Estimates from a network trained on simulations for possibly hypothetical materials (not simulated directly)

ML-r²SCAN with HSE06's shift run on melt-quenched amorphous lanthanum-germanium-selenium (36 at.% La, 40 at.% Ge and 24 at.% Se) (remark: a learned potential made the glass; this method failed a lab check) finished: predicted Eg (Tauc) = 1.78 eV
ML-r²SCAN with HSE06's shift run on melt-quenched amorphous Hf-Sr-Sc-O (cation ratio Hf:Sr:Sc = 72:24:4) (remark: a learned potential made the glass; this method failed a lab check) finished: predicted Eg (Tauc) = 5.54 eV